Task: estimate the ML-r2SCAN+rVV10 with HSE06 band edges result for a film of hexagonal CdS(10-10) on Sr2PdO3(001).
Answer: VBO (CdS relative to Sr2PdO3) -0.48 eV

Q: What does ML-r2SCAN+rVV10 with HSE06 band edges give for a film of OsP2(101) on tetragonal GeO2(110), fit 3?
A: The VBO (OsP2 relative to GeO2) is 2.73 eV.